{"formula": "ScNi–Ga2AsSb(001) interface", "xc": "ML-r2SCAN with HSE06 band edges", "remark": "this method failed a lab check", "electron injection barrier [eV]": -0.16}
{"formula": "Fe3Sn–CdTe(110) interface", "xc": "ML-r2SCAN with HSE06 band edges", "remark": "this method failed a lab check", "electron injection barrier [eV]": 0.22}